SnGeSe2 (space group P21), (10-1) surface by ML-r²SCAN+rVV10 -> surface energy 0.33 J/m²